| crystal | space group | case | functional | remark | result |
|---|---|---|---|---|---|
| Cs₃Lu(PO₄)₂ | P2₁/m, #11 | - | ML-DFT-r2SCAN | - | modulus of rigidity 21.7 GPa |
| Sc₂₄WB₇N₃₂ | P1, #1 | - | ML-DFT-HSE06 | - | predicted band gap 1.09 eV |
| AgSiP | R3m | - | ML-DFT-r2SCAN | - | electron band mass 0.197 m_0 |
| K₃Nb₃O₆(BO₃)₂ | P3₁21, #152 | - | ML-DFT-r2SCAN | - | electronic dielectric constant 4.18 |
| Ba₃MgTa₂O₉ | P-3m1, #164 | zirconium incorporated on the tantalum sublattice (ZrTa) | ML-r2SCAN with HSE06 band edges | further charges may be stable | (0/-1) defect level above the top of the valence band 0.80 eV |
| interface of In₀.₈₁₂₅Ga₀.₁₈₇₅As with In₀.₂₅Al₀.₇₅As₀.₃₇₅P₀.₆₂₅ (substrate: AlP(001)) | - | - | ML-HSE06 + spin-orbit coupling | this method failed a lab check | valence-band edge of In₀.₈₁₂₅Ga₀.₁₈₇₅As above that of In₀.₂₅Al₀.₇₅As₀.₃₇₅P₀.₆₂₅ 0.99 eV |
| SrCo(AsO₄)₂ | C2/m, #12 | - | ML-DFT-HSE06 | - | electronic dielectric constant 4.06 |
| K2RhS2 | Immm | - | ML-r2SCAN+rVV10 | - | electron band mass 1.31 m_0 |
| LiMnPaS₄ | Imma, #74 | - | ML-DFT-r2SCAN | - | ε(0) 16.6 |
| NiCu(01-12) surface | R-3m, #166 | - | ML-DFT-r2SCAN | - | surface energy 2.01 J/m2 |
| V₃AgSe₂S₃ | P1, #1 | - | ML-DFT-r2SCAN | - | r2SCAN high-frequency relative permittivity 14.5 |
| 1L-BiOI/Pd(110) | - | - | ML-r2SCAN+rVV10 with HSE06 band edges | this method failed a lab check | Schottky barrier to the conduction band -0.23 eV |
| C30H37NO6 | P1 | interstitial Li | ML-r2SCAN with HSE06 band edges | further charges may be stable | (+1/0) defect level above the top of the valence band 3.29 eV |
| La₇Pd₂S₂(010) surface | Imm2, #44 | - | ML-DFT-r2SCAN | - | surface energy 0.74 J/m2 |
| LaSiAs₂P | P2₁, #4 | - | ML-DFT-HSE06 | - | predicted band gap 0.54 eV |
| ZrIrSi₂ | Cmcm, #63 | - | ML-DFT-r2SCAN | - | plasma frequency 4.24 eV |
| Ta₁₆Te₇ | I-43m, #217 | tellurium vacancy diffusion, path: the easiest | ML-r2SCAN on a learned potential's paths | - | diffusion energy barrier 1.88 eV |
| GaN covered by amorphous TbO₁.₂₉N₀.₁₄ | - | - | ML-r2SCAN with hybrid band edges | a learned potential made the glass; this method failed a lab check; 4f levels left out | conduction-band edge of Tb₁O₁.₂₉N₀.₁₄ above that of GaN 1.18 eV |
| Ca(OH)Cl | P6₃mc, #186 | - | ML-DFT-HSE06 | - | electronic dielectric constant 2.69 |
| Y₄O₄Se₃(010) surface | Amm2, #38 | - | ML-DFT-r2SCAN | - | ionization potential (IP) 4.72 eV |
| amorphous Al57Hf22Ta21 oxide | - | - | ML-r2SCAN+rVV10 | a learned potential made the glass | Young's modulus 140 GPa |
| ZnTiO3 | R-3 | (0001) surface | ML-RPBE | - | adsorption energy of OH calculated with the RPBE functional 2.08 eV |
| Na solute in Mo at 800 K | - | - | ML-DFT-r2SCAN | - | Gibbs free energy of grain boundary segregation -1.12 eV |
| Ni₆CuZn | Im-3m, #229 | - | ML-DFT-r2SCAN | - | modulus of rigidity 85 GPa |